Estimates, from a fitted model

For each compound: ML-estimated melting point [kelvin]; ML-estimated shear modulus [GPa]; ML-estimated Debye temperature [K]; ML-estimated thermal conductivity [W/(m K)]; ML-estimated volume per atom [Å³]
Sc3Cu6RuC6: 1500 63 390 9.0 11.75
Zn3Sb4Pb2F30: 750 18.7 254 1.09 14.13
SmZr2: 1500 25.3 213 10.4 26.3
OBi: 1100 29.5 191 17.1 17.99
ReTe3: 1300 20.6 160 5.7 27.2
GdSr: 1200 11.1 150 11.8 43.0
Fe2Sb: 1200 30.7 257 7.0 15.37
ScSeBr [P2_1/c, monoclinic]: 1400 17.7 213 3.05 27.0